Properties predicted by machine learning for known or invented materials (not first-principles results)

Q: What does ML-r2SCAN give for W–Sn–O glass (19.1 at.% W, 7.8 at.% Sn and 73 at.% O) (remark: a learned potential made the glass)?
A: The static dielectric constant is 11.

Q: What does ML-r2SCAN give for Si–Ba–O glass (32.7 at.% Si, 1 at.% Ba and 66.3 at.% O) (remark: a learned potential made the glass)?
A: The static dielectric constant is 4.2.

Q: What does ML-r2SCAN give for Ti–Hf–O glass (21.3 at.% Ti, 12 at.% Hf and 66.7 at.% O) (remark: a learned potential made the glass)?
A: The static dielectric constant is 26.

Task: estimate the ML-r2SCAN result for amorphous Al64La28Zr8 oxide (remark: a learned potential made the glass).
Answer: static dielectric constant 15

Task: estimate the ML-r2SCAN result for GeAsSe glass (atomic ratio Ge:As:Se = 27:16:57) (remark: a learned potential made the glass).
Answer: static dielectric constant 10

Q: What does ML-r2SCAN give for amorphous Si29Ba29Al29La13 oxynitride with 38% N (remark: a learned potential made the glass)?
A: The static dielectric constant is 13.

Q: What does ML-r2SCAN give for MgSiH glass (atomic ratio Mg:Si:H = 9:53:38, mass density 1.966 g cm⁻³) (remark: a learned potential made the glass)?
A: The static dielectric constant is 11.

Q: What does ML-r2SCAN give for amorphous Si55Al25Y20 oxynitride with 39% N (remark: a learned potential made the glass)?
A: The static dielectric constant is 10.

Task: estimate the ML-r2SCAN result for amorphous Sn83Mg17 oxide (remark: a learned potential made the glass).
Answer: static dielectric constant 14

Q: What does ML-r2SCAN give for Zr–Sr–O–N glass (24.6 at.% Zr, 16.4 at.% Sr, 45.4 at.% O and 13.6 at.% N) (remark: a learned potential made the glass)?
A: The static dielectric constant is 19.

Q: What does ML-r2SCAN give for In–Ge–Nb–O glass (22.9 at.% In, 12.9 at.% Ge, 1.1 at.% Nb and 63 at.% O) (remark: a learned potential made the glass)?
A: The static dielectric constant is 14.

Q: What does ML-r2SCAN give for amorphous In73Ga19Si8 oxide (remark: a learned potential made the glass)?
A: The static dielectric constant is 14.

Task: estimate the ML-r2SCAN result for amorphous Al41Cr34Zr25 oxynitride with 5% N (remark: a learned potential made the glass).
Answer: static dielectric constant 14

Q: What does ML-r2SCAN give for Hf–Y–Si–O glass (23.2 at.% Hf, 8 at.% Y, 3.5 at.% Si and 65.3 at.% O) (remark: a learned potential made the glass)?
A: The static dielectric constant is 17.

Task: estimate the ML-r2SCAN result for B–Ba–Al–O–N glass (19.8 at.% B, 17.8 at.% Ba, 11.9 at.% Al, 20.7 at.% O and 29.8 at.% N) (remark: a learned potential made the glass).
Answer: static dielectric constant 11

Q: What does ML-r2SCAN give for Hf–Al–O–N glass (29.2 at.% Hf, 7.3 at.% Al, 51.4 at.% O and 12.1 at.% N) (remark: a learned potential made the glass)?
A: The static dielectric constant is 19.